A fitted model's guesses for materials that may not exist:

Ge3Te5MoPt in Fm-3m, cubic / ML-r2SCAN+rVV10 / formation energy from the elements -0.08 eV/atom